Estimates from a network trained on simulations for materials that may not exist (not simulated directly).

ML-HSE06 run on BiLa₃S₆ (Pmn2₁, #31) finished: predicted VBM–CBM gap = 1.95 eV
ML-HSEsol run on I₁₂LiNa₅Pb₃ (Pm, #6) finished: predicted VBM–CBM gap = 3.27 eV
ML-HSE06 run on Bi₂CuTe₄Tm (P3̄1m, #162) (remark: 4f levels left out) finished: predicted VBM–CBM gap = 0.97 eV
ML-HSE06 run on CuO₁₂Sr₄Ti₃ (Im3̄m, #229) finished: predicted VBM–CBM gap = 0.00 eV